Estimates from a network trained on simulations (not first-principles results).

Crystal & Method & ρ [g cm⁻³] \\
\hline
amorphous As21Si19Te39Se21 & an ML model of a learned potential & 4.3 \\
amorphous As76Sc18Al6 oxynitride with 9% N & an ML model of a learned potential & 3.8 \\
amorphous Ga61Ta39 oxynitride with 6% N & an ML model of a learned potential & 5.6 \\
amorphous S₀.₄₃Si₀.₂₇Se₀.₂₅Sb₀.₀₅ & an ML model of a learned potential & 2.4 \\
amorphous Si₀.₄₈S₀.₂₅Sb₀.₂₁As₀.₀₆ & an ML model of a learned potential & 3.6 \\
amorphous Se₀.₄₁Ge₀.₃₃Ga₀.₂₆ & an ML model of a learned potential & 4.7 \\
amorphous silicon yttrium oxynitride (Si₀.₉₅Y₀.₀₅O₁.₆₄N₀.₂₂₄) & an ML model of a learned potential & 2.5 \\
amorphous Ge20Sb12Se68 & an ML model of a learned potential & 4.3 \\